Estimated by a model fitted to DFT

ML-r2SCAN+rVV10 gives the tetragonal HfH<sub>2</sub>(101)/tetragonal YSi<sub>2</sub>(001) interface a W<sub>sep</sub> of 2.3 J/m².
ML-r2SCAN+rVV10 gives the cubic Fe(111)/hexagonal Ni<sub>3</sub>N(0001) interface a W<sub>sep</sub> of 4 J/m².
ML-r2SCAN+rVV10 gives the monoclinic ScNbO<sub>4</sub>(110)/rock-salt KI(100) interface a W<sub>sep</sub> of 0.3 J/m².
ML-r2SCAN+rVV10 predicts that the fcc Pd(110)/orthorhombic Ru<sub>5</sub>Si<sub>3</sub>(100) interface has a W<sub>sep</sub> of 4.4 J/m².
ML-r2SCAN+rVV10 predicts that Fm-3m NdTe(100) on Aea2 Si2CN4(100) (remark: this method failed a lab check: work of separation) has a W<sub>sep</sub> of 1.2 J/m².
ML-r2SCAN+rVV10 predicts that the rhombohedral Bi<sub>2</sub>Se<sub>3</sub>(0001)/hexagonal LaSeF(0001) interface has a W<sub>sep</sub> of 0.3 J/m².
ML-r2SCAN+rVV10 gives P63/mmc Lu(0001) on C2/m CuAl(001) a W<sub>sep</sub> of 3.3 J/m².
ML-r2SCAN+rVV10 predicts that F-43m AlAs(110) on Pnma CaTiO3(001) has a W<sub>sep</sub> of 1.7 J/m².
ML-r2SCAN+rVV10 gives the L12 NbRh<sub>3</sub>(110)/cubic ScPt(110) interface a W<sub>sep</sub> of 4 J/m².
ML-r2SCAN+rVV10 gives the orthorhombic LiB<sub>3</sub>O<sub>5</sub>(100)/cubic CdTe(110) interface a W<sub>sep</sub> of 0.4 J/m².
ML-r2SCAN+rVV10 gives R-3c Zr3O(0001) on I4/mcm CuAl2(211) a W<sub>sep</sub> of 3.6 J/m².
ML-r2SCAN+rVV10 gives the trigonal HfS<sub>2</sub>(0001)/tetragonal MgF<sub>2</sub>(101) interface a W<sub>sep</sub> of 0.2 J/m².
ML-r2SCAN+rVV10 gives the β-Mn-type Mo<sub>3</sub>Al<sub>2</sub>C(110)/cubic K<sub>2</sub>SnCl<sub>6</sub>(110) interface (remark: this method failed a lab check: work of separation) a W<sub>sep</sub> of 1.3 J/m².
ML-r2SCAN+rVV10 gives Immm V3B4(001) on Pm-3m YZn(100) a W<sub>sep</sub> of 3.8 J/m².
ML-r2SCAN+rVV10 gives the hcp Lu(0001)/hexagonal Ti<sub>5</sub>Si<sub>3</sub>(0001) interface a W<sub>sep</sub> of 3 J/m².
ML-r2SCAN+rVV10 gives I4/mmm TiAl3(001) on I4/mmm HfH2(101) a W<sub>sep</sub> of 3 J/m².
ML-r2SCAN+rVV10 predicts that C2/m As2Te3(001) on F-43m GaP(100) has a W<sub>sep</sub> of 0.6 J/m².
ML-r2SCAN+rVV10 gives the C15 ZrW<sub>2</sub>(111)/tetragonal HfH<sub>2</sub>(101) interface a W<sub>sep</sub> of 4 J/m².
ML-r2SCAN+rVV10 gives Pm-3m HoMg(100) on Pm-3m ThTe(110) a W<sub>sep</sub> of 1.8 J/m².
ML-r2SCAN+rVV10 predicts that the orthorhombic ZrSi(001)/trigonal Ni<sub>2</sub>In<sub>3</sub>(0001) interface has a W<sub>sep</sub> of 2 J/m².
ML-r2SCAN+rVV10 predicts that the rhombohedral RbLuO<sub>2</sub>(10-14)/perovskite LaRhO<sub>3</sub>(001) interface has a W<sub>sep</sub> of 0.9 J/m².
ML-r2SCAN+rVV10 gives the tetragonal TiAl<sub>3</sub>(001)/tetragonal TiAl(110) interface a W<sub>sep</sub> of 3.2 J/m².
ML-r2SCAN+rVV10 predicts that the hexagonal Hf<sub>2</sub>S(10-12)/orthorhombic Ti<sub>3</sub>B<sub>4</sub>(001) interface has a W<sub>sep</sub> of 3 J/m².
ML-r2SCAN+rVV10 predicts that Fd-3m Ge(110) on P63/mmc WSe2(0001) has a W<sub>sep</sub> of 0.3 J/m².